Calculated results with some random noise added

Crystal; Symmetry; Case; Theory; Remark; Result
monoclinic HfO2; P21/c; W on Hf's site next to Zr on Hf's site; approximate HSE06; -; (+/0) CTL above the VBM 3.39 eV
rutile germania; P42/mnm, No. 136; As–vacancy defect pair (As_Ge–V_Ge); approximate HSE06; "As_Ge–v_Ge can rearrange into a lower defect; v_Ge can rearrange into a lower defect"; E_b for E_F = E_v + E_g/2 (energy released on pairing) 1.68 eV